Surrogate-model predictions (not simulated directly)

When the K(110)–C(111) (diamond type) interface is calculated with ML-r2SCAN+rVV10 with HSE06 band edges, the ΦBn is 3.30 eV. We ran ML-r2SCAN+rVV10 with HSE06 band edges on the RuAl(110)–olivine-structured BeAl2O4(100) interface and found that its ΦBn is 5.03 eV. We ran ML-r2SCAN+rVV10 with HSE06 band edges on Au(001) on LiGaO2(010) (β-NaFeO2 structure) and found that its ΦBn is 2.20 eV. We ran ML-r2SCAN+rVV10 with HSE06 band edges on Al(111) on Ti-ended CaTiO3(010) (orthorhombic perovskite structure) and found that its ΦBn is 0.20 eV. When the Cu3Au(111)–In2O3(0001) (corundum type) interface is calculated with ML-r2SCAN+rVV10 with HSE06 band edges, the ΦBn is -0.02 eV. When the Pb(001)–rutile-structured SnO2(101) interface is calculated with ML-r2SCAN+rVV10 with HSE06 band edges, the ΦBn is -0.25 eV. When the Ce(111)–orthorhombic perovskite-structured CaTiO3(001) interface is calculated with ML-r2SCAN+rVV10 with HSE06 band edges, the ΦBn is -0.01 eV. When the Cd(0001)–rhombohedral trifluoride-structured AlF3(11−20) interface is calculated with ML-r2SCAN+rVV10 with HSE06 band edges, the ΦBn is 1.11 eV. We ran ML-r2SCAN+rVV10 with HSE06 band edges on Re(0001) on Si-ended La2SiO5(010) (X1 oxyorthosilicate structure) and found that its ΦBn is 2.16 eV. When the Ir(111)–fluorite-structured CaF2(110) interface is calculated with ML-r2SCAN+rVV10 with HSE06 band edges, the ΦBn is 5.15 eV. When the Cu(111)–Sn-terminated orthorhombic perovskite-structured CaSnO3(010) interface is calculated with ML-r2SCAN+rVV10 with HSE06 band edges, the ΦBn is 1.44 eV. When the Be(0001)–TiO2-terminated cubic perovskite-structured SrTiO3(001) interface is calculated with ML-r2SCAN+rVV10 with HSE06 band edges, the ΦBn is 0.60 eV.